Machine-learning estimates, not calculations

Germanium at the carbon position next to vanadium at the silicon position in 4H-carborundum [P63mc] was studied in ML-HSE06 (remark: shallow levels aren't counted), where its (0/-) CTL below the CBM equals 0.96 eV.